Estimated by a model fitted to DFT

* film of V3Sb(100) on cubic PbTiO3(100): ML-predicted r2SCAN+rVV10 (remark: this method failed a lab check: work of separation) work of separation 2.54 J/m²